Surrogate-model predictions

We ran ML-HSE06 on the Cd_Hf-H_i pair in m-HfO2 and found that its charge-conserving binding energy for Cd_Hf(-2) + H_i(-1) → Cd_Hf–H_i(-3) is -0.19 eV.